Surrogate-model predictions

{"formula": "TaN", "sg": "P-6m2", "case": "Au(N) diffusing via V(N), WC-type", "xc": "ML-r2SCAN", "migration barrier [eV]": 4.95}
{"formula": "In2O3", "sg": "Ia-3", "case": "P migration by the interstitial mechanism, bixbyite, charge +3", "xc": "ML-estimated HSE06", "migration barrier [eV]": 1.67}
{"formula": "Al2O3", "case": "Cl_O–V_O complex with charge -1, corundum", "xc": "surrogate HSE06", "migration barrier [eV]": 5.34}
{"formula": "SiC", "case": "interstitial Sn in the +1 charge state, 3C", "xc": "ML-estimated HSE06", "long-range migration barrier [eV]": 3.04}
{"formula": "BeO", "sg": "P63mc", "case": "In in interstitial configuration carrying total charge +3, wurtzite", "xc": "ML-estimated HSE06", "kinetic barrier to long-range diffusion [eV]": 1.95}
{"formula": "HfSiO4", "sg": "I41/amd", "case": "P migration by the vacancy mechanism, zircon-type, on O's site, paired with a vacancy of O, charge -1", "xc": "ML-estimated r2SCAN", "diffusion barrier [eV]": 3.94}
{"formula": "AlN", "case": "+1 state of B_i, wurtzite", "xc": "ML-estimated HSE06", "migration energy [eV]": 1.3}
{"formula": "TiSi2", "sg": "Fddd", "case": "Zr migration by the vacancy mechanism, C54, on Si's site, paired with a vacancy of Si", "xc": "estimated r2SCAN", "kinetic barrier to long-range diffusion [eV]": 1.74}
{"formula": "zinc-blende AlAs", "case": "Ca_Al + V_Al complex in charge state -4", "xc": "ML-HSE06", "rate-limiting migration barrier [eV]": 2.2}
{"formula": "ZnTe", "sg": "F-43m", "case": "P migration by the interstitial mechanism, zinc-blende, charge +3", "xc": "ML-estimated HSE06", "rate-limiting migration barrier [eV]": 1.05}
{"formula": "rhombohedral LiTaO3", "case": "+2 state of Co_int", "xc": "surrogate r2SCAN", "migration energy [eV]": 1.94}
{"formula": "WSe2", "sg": "P63/mmc", "case": "In migration by the interstitial mechanism, bulk 2H, charge +1", "xc": "ML-estimated r2SCAN", "hopping barrier for long-range diffusion [eV]": 1.38}
{"formula": "rock-salt TaC", "case": "vacancy-mediated In_C (V_C partner)", "xc": "estimated r2SCAN", "long-range migration barrier [eV]": 4.71}
{"formula": "cuprite Cu2O", "case": "C interstitial with charge +2", "xc": "estimated r2SCAN", "activation energy for migration [eV]": 0.96}
{"formula": "MgO", "sg": "Fm-3m", "case": "migration of interstitial copper, rock-salt, charge 0", "xc": "ML-predicted r2SCAN", "kinetic barrier to long-range diffusion [eV]": 0.3}
{"formula": "HfO2", "case": "In in interstitial configuration in the +3 charge state, polar orthorhombic", "xc": "ML-estimated HSE06", "long-range migration barrier [eV]": 2.23}
{"formula": "BAs", "sg": "F-43m", "case": "Au interstitial in the +1 charge state, zinc-blende", "xc": "surrogate r2SCAN", "migration enthalpy [eV]": 1.11}
{"formula": "YOF", "sg": "R-3m", "case": "Hf interstitial, q = +2, rhombohedral", "xc": "estimated HSE06", "kinetic barrier to long-range diffusion [eV]": 1.95}